Neural-network predictions for real and hypothetical materials (not first-principles results).

| compound | method | interfacial energy γ [J m-2] |
|---|---|---|
| LaZn5 on F-terminated diamond(001) | ML-r2SCAN | -2.87 |
| 3C-SiC(100)/PdCu3 interface | ML-r2SCAN | 1.24 |
| GaAs(100)/TiFe interface | ML-r2SCAN | 0.85 |
| CuGa2 on GaAs(001) | ML-r2SCAN | 0.75 |
| 4H-SiC(000-1)/RhTe2 interface | ML-r2SCAN | 1.08 |
| GaP(110)/Ta2C interface | ML-r2SCAN | 1.09 |
| AlGaAs2(001)/TiCr2 interface | ML-r2SCAN | 0.45 |
| Si(111)/VIr interface, with In segregation | ML-r2SCAN | 0.42 |
| O-terminated diamond(100)/ZrVSi interface | ML-r2SCAN | -4.72 |
| Ge(111)/Sc2Pt interface | ML-r2SCAN | -0.26 |
| AlGaN2(10-10)/ZrSi2 interface | ML-r2SCAN | 0.87 |
| AlGaN2(000-1)/IrGe interface | ML-r2SCAN | 1.98 |